- monoclinic Li₁₂CeTm₂Pu₉S₂₄ (space group P2₁), (10-1) facet, from the bulk band edges: ML-r²SCAN+rVV10 (remark: 4f levels left out) ionization energy 3.89 eV
- BaGd2Zn2B6O15 (space group P4/n), (001) surface, from the bulk band edges: ML-HSE06 ionization energy 6.79 eV
- Cd3Bi4O6F6 (space group I-43m), (100) surface, from the bulk band edges: ML-r²SCAN+U ionization energy 6.89 eV
- monoclinic Ag₂CuO(SeO₃) (space group P2₁/m), (101) facet, from the bulk band edges: ML-r²SCAN ionization energy 5.46 eV
- monoclinic LiMo₂InO₈ (space group C2/c), (310) facet, from the bulk band edges: ML-HSE06 ionization energy 9.06 eV
- monoclinic KHSO₄ (space group P2₁/c), (100) facet, from the bulk band edges: ML-HSE06 ionization energy 7.96 eV
- orthorhombic PbCrO(BiO₃) (space group Pnma), (100) facet, from the bulk band edges: ML-HSE06 ionization energy 4.98 eV
- AcTiO3 (space group P212121), (001) surface, from the bulk band edges: ML-r²SCAN ionization energy 2.65 eV